Estimated by a model fitted to DFT

With surrogate HSE, we obtain for Ca on Al's site next to interstitial C in alpha-Al2O3 (R-3c) an E_bind (neutral pair from neutral constituents, positive means attraction) of 3.86 eV.